Surrogate-model predictions

ML-HSE06 predicts that AlSnTaO₆ (Pbcn) has an electronic dielectric constant of 4.06.

ML-r2SCAN gives Al₂₅.₁Si₁₀.₁Ti₂.₃O₆₂.₅ glass (remark: a learned potential made the glass) an estimated band gap (tail states included) of 3.26 eV.

ML-r2SCAN with HSE06's shift gives germanium-antimony-sulfur glass (6 at.% Ge, 12 at.% Sb and 82 at.% S) (remark: a learned potential made the glass; this method failed a lab check) an estimated optical band gap (Tauc) of 2.07 eV.

ML-r2SCAN+U predicts that FeCo12Sn3F32 (Pmmn) (at 300 K) has a κL (isotopically pure) of 1.72 W m⁻¹ K⁻¹.

ML-GW (G0W0 from r2SCAN) gives Al₁₃In₃As₂Se₁₈ (P1̄) an estimated band gap Eg of 3.22 eV.

ML-r2SCAN predicts that Mg₂Er on CdS (0001̄) has an interface energy E_int of -2.31 J/m².

ML-r2SCAN predicts that Zn₈Zr₇RuO₂₄(213̄0) (P6₃mc) has an ionization potential of 4.78 eV.

ML-r2SCAN gives Li₇Cr₈ (P4₂/mnm) an estimated band gap Eg of 0.00 eV.

ML-r2SCAN+rVV10 with HSE06 band edges gives ZrH₂ (101) on YCuO₂ (112̄0) (remark: this method failed a lab check) a Schottky barrier to the conduction band of 1.53 eV.

ML-r2SCAN+rVV10 gives ZnC₂O₄·4H₂O (P3₁21) an enthalpy of formation of -1.15 eV/atom.

ML-HSE06 on a learned potential's paths gives Sr hopping between interstitial positions in SrO (Fm3̄m) (ion charge: 2, path: the easiest) a migration barrier of 0.54 eV.

ML-HSE06 predicts that Sr₂Ga₂SiO₇ (P2₁) has an electronic dielectric constant of 2.90.